Values estimated by a neural network for materials that may not exist:

Ba<sub>2</sub>MgSb<sub>2</sub> in Cmc2<sub>1</sub>, orthorhombic | ML-r2SCAN meta-GGA | α<sub>V</sub>/3 at room temperature 14.0 10⁻⁶/K
Nd<sub>8</sub>Zr<sub>3</sub>Te<sub>5</sub>As<sub>9</sub> in C2/m, monoclinic | ML-r2SCAN, quasi-harmonic to first order | r²SCAN orientation-averaged coefficient of linear thermal expansion at room temperature 10.4 10⁻⁶/K
Li4PtHfO6 in C2 | ML-r2SCAN, quasi-harmonic to first order | r²SCAN orientation-averaged coefficient of linear thermal expansion at room temperature 17.2 10⁻⁶/K
C<sub>12</sub>H<sub>14</sub>O<sub>2</sub>S in P-1, triclinic | ML-r2SCAN, quasi-harmonic to first order | r²SCAN orientation-averaged coefficient of linear thermal expansion at room temperature 23.8 10⁻⁶/K
Sc<sub>6</sub>SiO<sub>4</sub> in C2/m, monoclinic | ML-r2SCAN, quasi-harmonic to first order | r²SCAN orientation-averaged coefficient of linear thermal expansion at room temperature 9.5 10⁻⁶/K
Ra<sub>4</sub>Te<sub>6</sub>O<sub>19</sub> in I23, cubic | ML-r2SCAN, quasi-harmonic to first order | r²SCAN orientation-averaged coefficient of linear thermal expansion at room temperature 11.1 10⁻⁶/K
FePtSi<sub>2</sub> in P2<sub>1</sub>/m, monoclinic | ML-r2SCAN, quasi-harmonic to first order | r²SCAN orientation-averaged coefficient of linear thermal expansion at room temperature 9.0 10⁻⁶/K
ordered Sr<sub>0.5</sub>Ca<sub>0.5</sub>GaBO<sub>4</sub> in C2/m, monoclinic | ML-r2SCAN meta-GGA | α<sub>V</sub>/3 at room temperature 6.6 10⁻⁶/K
Zr<sub>6</sub>Ru<sub>6</sub>C in Amm2, orthorhombic | ML-r2SCAN meta-GGA | α<sub>V</sub>/3 at room temperature 6.9 10⁻⁶/K
MnPd<sub>4</sub> in I4/m, tetragonal | ML-r2SCAN, quasi-harmonic to first order | r²SCAN orientation-averaged coefficient of linear thermal expansion at room temperature 12.7 10⁻⁶/K
Mg<sub>4</sub>PtSn in C2/c, monoclinic | ML-r2SCAN meta-GGA | α<sub>V</sub>/3 at room temperature 16.7 10⁻⁶/K
La<sub>2</sub>RuGa<sub>2</sub> in C2/m, monoclinic | ML-r2SCAN meta-GGA | α<sub>V</sub>/3 at room temperature 11.6 10⁻⁶/K
ZrMnSn in Pnma, orthorhombic | ML-r2SCAN, quasi-harmonic to first order | r²SCAN orientation-averaged coefficient of linear thermal expansion at room temperature 10.7 10⁻⁶/K
V24Ga2Pt9 in Pnma | ML-r2SCAN, quasi-harmonic to first order | r²SCAN orientation-averaged coefficient of linear thermal expansion at room temperature 8.3 10⁻⁶/K
CuYO<sub>3</sub> in R-3, rhombohedral | ML-r2SCAN meta-GGA | α<sub>V</sub>/3 at room temperature 8.0 10⁻⁶/K
V3InC in P-6 | ML-r2SCAN, quasi-harmonic to first order | r²SCAN orientation-averaged coefficient of linear thermal expansion at room temperature 7.9 10⁻⁶/K
Cu2Ca2SeS3 in C2 | ML-r2SCAN meta-GGA | α<sub>V</sub>/3 at room temperature 14.0 10⁻⁶/K
Nb4W8Au3 in I4/mmm | ML-r2SCAN, quasi-harmonic to first order | r²SCAN orientation-averaged coefficient of linear thermal expansion at room temperature 6.3 10⁻⁶/K
PdCrP in P-62m, hexagonal | ML-r2SCAN meta-GGA | α<sub>V</sub>/3 at room temperature 14.0 10⁻⁶/K
RaGd2O4 in Fd-3m | ML-r2SCAN, quasi-harmonic to first order | r²SCAN orientation-averaged coefficient of linear thermal expansion at room temperature 6.8 10⁻⁶/K
Ba<sub>2</sub>Sc<sub>2</sub>O<sub>5</sub> in Ima2, orthorhombic | ML-r2SCAN meta-GGA | α<sub>V</sub>/3 at room temperature 10.4 10⁻⁶/K
Sr2OSe in R-3m | ML-r2SCAN, quasi-harmonic to first order | r²SCAN orientation-averaged coefficient of linear thermal expansion at room temperature 13.6 10⁻⁶/K
NiRh<sub>7</sub> in P-6m2, hexagonal | ML-r2SCAN meta-GGA | α<sub>V</sub>/3 at room temperature 9.2 10⁻⁶/K
AcPd<sub>2</sub>Al<sub>5</sub> in Immm, orthorhombic | ML-r2SCAN, quasi-harmonic to first order | r²SCAN orientation-averaged coefficient of linear thermal expansion at room temperature 11.3 10⁻⁶/K